monoclinic C₁₂H₁₇ClO₃ in P2₁ by ML-r2SCAN+rVV10 -> energy separation between the two highest valence bands 0.000 eV
CaPdSO6 in P-31c, (10-12) surface by ML-DFT-r2SCAN -> predicted surface band gap 0.63 eV